Estimates, from a fitted model

compound | ML-estimated band gap E_g [eV]
RbBr4I = 2.04
GeS0.05Se0.95 (Pnma, orthorhombic) = 1.20
Sn3NaP3 (Pmc2_1, orthorhombic) = 1.47
Tm2BaS4 = 2.87
CsEr2Ag3Te4.98Se0.02 (Cmcm) = 1.31
ZnRu0.04Ti1.96O5 = 2.88
Rb0.6K1.4Se3O10 = 4.34
GeSb2S4 = 1.60
LaCr0.9Ga0.1O3 = 3.04
Te0.13Se0.87 = 1.59
Cs1.88Rb0.12Bi8Se13 = 0.45
Cd4Bi2I3 = 1.54
Mg0.05Al1.95S3 = 4.13
Te0.97O0.03 = 0.39
KGdSe2 = 3.10
Na6AsS5Br = 2.66